Machine-learning estimates, not calculations

| crystal | theory | remark | result |
|---|---|---|---|
| Pt2Ge3 (100) (Pnma) covered by Ta5B6 (010) (Cmmm) | ML-r2SCAN+rVV10 | - | ideal work of separation (W_sep) 4.04 J/m^2 |
| SiC (100) (F-43m) covered by Cu (111) (Fm-3m) | ML-r2SCAN+rVV10 | this method failed a lab check: work of separation | ideal work of separation (W_sep) 4.27 J/m^2 |
| MgO2H2 (0001) (P-3m1) covered by Sc3InN (111) (Pm-3m) | ML-r2SCAN+rVV10 | this method failed a lab check: work of separation | ideal work of separation (W_sep) 0.55 J/m^2 |
| Ni2B (101) (CuAl2 type) with a W (110) overlayer | ML-r2SCAN+rVV10 | this method has passed no lab check, and failed one on pairs that react | separation work 5.09 J/m^2 |
| Gd2BiO2 (101) (I4/mmm) covered by Ru2B3 (10-12) (P63/mmc) | ML-r2SCAN+rVV10 | - | ideal work of separation (W_sep) 2.25 J/m^2 |
| P6/mmm TaB2(0001) on R-3 CaSnF6(01-12) | ML-r2SCAN+rVV10 | this method failed a lab check: work of separation | ideal work of separation (W_sep) 2.37 J/m^2 |
| Ni2Si (100) (Co2Si type) with a Cu (111) overlayer | ML-r2SCAN+rVV10 | this method has passed no lab check, and failed one on pairs that react | separation work 3.12 J/m^2 |
| MgCu2 (100) (Fd-3m) covered by TbMg (100) (Pm-3m) | ML-r2SCAN+rVV10 | - | ideal work of separation (W_sep) 2.47 J/m^2 |
| TiSi2 (001) (Cmcm) covered by TaB (010) (Cmcm) | ML-r2SCAN+rVV10 | - | ideal work of separation (W_sep) 4.39 J/m^2 |
| R-3m LiCoO2(0001) on Fm-3m RbF(100) | ML-r2SCAN+rVV10 | - | ideal work of separation (W_sep) 0.82 J/m^2 |
| F-43m ZnTe(100) on I4/mmm Sr3Ti2O7(001) | ML-r2SCAN+rVV10 | - | ideal work of separation (W_sep) 0.64 J/m^2 |
| MgPd (110) (Pm-3m) covered by VTc (110) (Pm-3m) | ML-r2SCAN+rVV10 | - | ideal work of separation (W_sep) 3.9 J/m^2 |
| Pm-3m LaZn(110) on Fd-3m YPt2(111) | ML-r2SCAN+rVV10 | - | ideal work of separation (W_sep) 3.02 J/m^2 |
| Pnma Ni2Si(001) on I4/m Zr5Te4(110) | ML-r2SCAN+rVV10 | - | ideal work of separation (W_sep) 1.91 J/m^2 |
| LaGa2 (10-11) (P6/mmm) covered by Ac (100) (Fm-3m) | ML-r2SCAN+rVV10 | - | ideal work of separation (W_sep) 1.82 J/m^2 |
| Fd-3m LaNi2(110) on Pm-3n Nb3Pt(110) | ML-r2SCAN+rVV10 | - | ideal work of separation (W_sep) 4.24 J/m^2 |
| LaCu2 (10-11) (P6/mmm) covered by Mo (100) (Im-3m) | ML-r2SCAN+rVV10 | - | ideal work of separation (W_sep) 3.1 J/m^2 |
| Pm-3m TiRe(110) on Im-3 IrSb3(110) | ML-r2SCAN+rVV10 | this method failed a lab check: work of separation | ideal work of separation (W_sep) 3.13 J/m^2 |
| CeO2 (110) (Fm-3m) covered by YRh2 (100) (Fd-3m) | ML-r2SCAN+rVV10 | this method failed a lab check: work of separation | ideal work of separation (W_sep) 2.36 J/m^2 |
| Cmce Ga(100) on R-3c Ni3C(01-12) | ML-r2SCAN+rVV10 | - | ideal work of separation (W_sep) 3.46 J/m^2 |
| Ti5Si3 (10-11) (P63/mcm) covered by MgB2 (10-11) (P6/mmm) | ML-r2SCAN+rVV10 | - | ideal work of separation (W_sep) 3.12 J/m^2 |
| Im-3m W(111) on P-3m1 Ag2BaS2(0001) | ML-r2SCAN+rVV10 | this method failed a lab check: work of separation | ideal work of separation (W_sep) 2.81 J/m^2 |
| Nb2C (01−11) (anti-CdI2 type) with a Fe (110) overlayer | ML-r2SCAN+rVV10 | this method has passed no lab check, and failed one on pairs that react | separation work 4.18 J/m^2 |
| RbLaS2 (10-14) (R-3m) covered by YNiSb (110) (F-43m) | ML-r2SCAN+rVV10 | - | ideal work of separation (W_sep) 0.86 J/m^2 |
| P63/mcm Zr5Al3C(0001) on C2/m As2Te3(001) | ML-r2SCAN+rVV10 | this method failed a lab check: work of separation | ideal work of separation (W_sep) 2.88 J/m^2 |
| Ba2ZrO4 (001) (I4/mmm) covered by Co2AlSi2 (01-11) (P-3m1) | ML-r2SCAN+rVV10 | this method failed a lab check: work of separation | ideal work of separation (W_sep) 1.06 J/m^2 |
| CdBr2 (0001) (P63mc) [4H polytype] covered by ZnAl2S4 (111) (Fd-3m) | ML-r2SCAN+rVV10 | - | ideal work of separation (W_sep) 0.5 J/m^2 |
| P63/mmc Zn(10-10) on Pnma SrCaGe(100) | ML-r2SCAN+rVV10 | this method failed a lab check: work of separation | ideal work of separation (W_sep) 1.19 J/m^2 |
| N-terminated TaN (10−12) (tungsten carbide structure) with a Sr (111) overlayer | ML-r2SCAN+rVV10 | this method has passed no lab check, and failed one on pairs that react | separation work 2.14 J/m^2 |
| Pb(111) on NiSi2(110) (fluorite structure) | ML-r2SCAN+rVV10 | this method has passed no lab check, and failed one on pairs that react | separation work 1.21 J/m^2 |
| SnS2 (0001) (P-3m1) covered by BaAgSb (0001) (P63/mmc) | ML-r2SCAN+rVV10 | - | ideal work of separation (W_sep) 0.71 J/m^2 |
| Fm-3m Fe3Al(100) on Fm-3m Li2S(111) | ML-r2SCAN+rVV10 | this method failed a lab check: work of separation | ideal work of separation (W_sep) 1.06 J/m^2 |